# ML estimates for known or invented materials

We ran ML-r2SCAN+U on Pu2BaO4 [P-31m, #162] and found that its 12 component of the elastic stiffness tensor in Voigt notation is 83 GPa.